Estimated by a model fitted to DFT

With ML-estimated HSE06, we obtain for B on Al's site next to interstitial H in corundum (Al2O3) a fixed-charge binding energy (q = +2) of 0.34 eV.
With ML-predicted HSE06, we obtain for C replacing a Ge atom paired with a N interstitial in SiGe, ordered as zinc blende (the real alloy is random) a binding energy, neutral complex from neutral partners of 0.92 eV.
Calculations on In on Si's site next to Zr on Si's site in beta-Si3N4 [P63/m] with ML-estimated HSE06 yield a complex binding energy, In_Si(-1) + Zr_Si(-1) → In_Si–Zr_Si(-2) of -0.54 eV.
With estimated HSE06, we obtain for the Be_In-Ta_Ga pair in CuAu-I ordered InGaAs2 (an ordered alloy) an association energy for Be_In(-1) + Ta_Ga(+1) → Be_In–Ta_Ga(0) of 0.35 eV.
Calculations on a nearest-neighbor pair of a C_i interstitial and a vacancy on the titanium site in tetragonal SrTiO3 with ML-estimated HSE06 yield a binding energy at E_F = mid-gap of 3.31 eV.
With estimated HSE06, we obtain for interstitial hydrogen beside substitutional gallium on the silicon sublattice in α-quartz SiO2 a binding energy (positive if they attract) (Ga_Si(0) + H_i(+1) → Ga_Si–H_i(+1)) of 0.66 eV.
With surrogate HSE06, we obtain for substitutional B on the C site and the La_C substitutional defect side by side in 4H-SiC a E_B (neutral) of 2.05 eV.
Calculations on the Si_O-Li_i complex in B4 ZnO with ML-HSE06 yield a E_B (neutral) of 0.33 eV.
With ML-estimated HSE06, we obtain for a copper atom at an interstitial site beside arsenic at a carbon site in diamond a reaction energy gain for As_C(+1) + Cu_i(0) → As_C–Cu_i(+1) of 0.18 eV.
With ML-predicted HSE06, we obtain for an interstitial Co atom adjacent to the S-on-O substitution in polar orthorhombic HfO2 a defect-pair binding energy for S_O(0) + Co_i(+3) → S_O–Co_i(+3) of 0.7 eV.
Calculations on tantalum replacing a titanium atom beside boron on the titanium site in rutile TiO2 with ML-HSE06 yield a binding energy of the pair in charge state -1 of 0.17 eV.
Calculations on the Be_Zn-Mg_Zn pair in InGaZnO4 [P2/m] (an ordered alloy) with ML-estimated HSE06 yield a binding energy (positive if they attract) (between neutral defects) of 0.03 eV.
Calculations on In on the Ce sublattice next to C at an interstitial site in fluorite CeO2 with ML-estimated HSE06 yield a neutral complex dissociation energy of 3.06 eV.
With ML-estimated HSE06, we obtain for Y substituting for In and substitutional Mg on the In site side by side in bixbyite In2O3 a neutral complex dissociation energy of 0.1 eV.
Calculations on P on the Hf sublattice as a nearest neighbour of an extra C atom between lattice sites in hafnon (HfSiO4) with ML-estimated HSE06 yield a binding energy (positive if they attract) (P_Hf(-1) + C_i(-2) → P_Hf–C_i(-3)) of 2.12 eV.
With ML-HSE06, we obtain for the 1NN complex of the S-on-O substitution with Li on the Zr sublattice in monoclinic ZrO2 a binding energy for E_F pinned at mid-gap of 1.48 eV.
With ML-HSE06, we obtain for S on Mo's site next to W on Mo's site in 2H-MoS2 [P63/mmc] a complex binding energy for total charge -2 of -0.06 eV.
Calculations on Ta on Sc's site next to Ti on Sc's site in cubic Sc2O3 [Ia-3] with surrogate HSE06 yield a reaction energy gain for Ta_Sc(+2) + Ti_Sc(0) → Ta_Sc–Ti_Sc(+2) of 0.15 eV.
Calculations on iodine in place of one phosphorus atom next to a Ni_Ga substitution in zinc-blende GaP [F-43m] with surrogate HSE06 yield a neutral binding energy of 2.31 eV.
Calculations on one Mn atom in an interstitial position directly beside an extra Mn atom between lattice sites in diamond cubic Si [Fd-3m] with ML-predicted HSE06 yield a charge-conserving binding energy for Mn_i(0) + Mn_i(+1) → Mn_i–Mn_i(+1) of 1.04 eV.
Calculations on a nearest-neighbor pair of interstitial potassium and substitutional oxygen on the nitrogen sublattice in bulk hexagonal BN with ML-predicted HSE06 yield a binding energy (positive if they attract) (O_N(0) + K_i(-1) → O_N–K_i(-1)) of 2 eV.
Calculations on the C_O-Hf_Y complex in bixbyite Y2O3 with surrogate HSE06 yield a charge-neutral pair binding energy of 2.81 eV.
With ML-HSE06, we obtain for a single Mg atom replacing Ga immediately neighbouring the Ag-on-Ga substitution in wurtzite GaN a binding energy at E_F = the valence band's top of 0.43 eV.
Calculations on As substituting for N directly beside the Mn_i defect in orthorhombic Si2N2O with estimated HSE06 yield an energy lowering upon pairing, As_N(0) + Mn_i(-1) → As_N–Mn_i(-1) of 0.84 eV.
Calculations on Mo on Zn's site next to interstitial Be in zinc-blende ZnSe with ML-predicted HSE06 yield a complex binding energy, Mo_Zn(-1) + Be_i(+2) → Mo_Zn–Be_i(+1) of 1.41 eV.
Calculations on a complex of As replacing a La atom and B at a La site in A-La2O3 with estimated HSE06 yield a binding energy (positive if they attract) (between neutral defects) of 0.74 eV.
Calculations on the nearest-neighbour pair of As occupying one Ge site and the Fe-on-Ge substitution in rutile GeO2 with estimated HSE06 yield a pair binding energy (As_Ge(+1) + Fe_Ge(0) → As_Ge–Fe_Ge(+1)) of 0.21 eV.
With ML-HSE06, we obtain for Ag at a site normally held by Al immediately neighbouring the B_Al substitutional defect in wurtzite AlN [P63mc] a pair binding energy at total charge 0 of 0.64 eV.
Calculations on one C atom in place of a host Hf atom as a nearest neighbour of Co at an interstitial site in HfZrO4 [Pc] (an ordered alloy) with estimated HSE06 yield a complex binding energy for total charge +1 of 1.67 eV.
With estimated HSE06, we obtain for a Fe_Ga substitution next to Hf on the Ga site in β-Ga2O3 [C2/m] a binding energy for all-neutral constituents of 1 eV.
Calculations on a nearest-neighbor pair of a Ni atom at an interstitial site and substitutional Ga on the Ge sublattice in diamond-cubic Ge with ML-HSE06 yield a binding energy (positive if they attract) (between neutral defects) of 0.39 eV.
Calculations on copper substituting for gallium next to fluorine in place of one arsenic atom in zinc-blende GaAs with ML-predicted HSE06 yield a binding energy at E_F = the valence band's top of 1.27 eV.